Al₀.₀₈Te₀.₅₄Se₀.₃₈ glass was studied in ML-r2SCAN+rVV10 (remark: a learned potential made the glass), where its dens. equals 5.11 g/cm³. amorphous Al57Si27Sc16 oxynitride with 50% N was studied in ML-r2SCAN+rVV10 (remark: a learned potential made the glass), where its dens. equals 3.17 g/cm³.